Surrogate-model predictions

crystal  functional  ideal work of separation [J m⁻²]
hexagonal Zr5Si3(10-10) on cubic LaPt2(110)  ML-predicted r²SCAN+rVV10  4